The ML-estimated forbidden gap of Ag2Eu3Se9Si2Zn is usually quoted as 2.10 eV.
The ML-estimated forbidden gap of Ca0.9Sr0.1Te is usually quoted as 3.59 eV.
The ML-estimated forbidden gap of Li0.75Sc0.25C is usually quoted as 1.28 eV.
The ML-estimated stiffness coefficient C44 of F3LiSr is usually quoted as 49.3 gigapascals.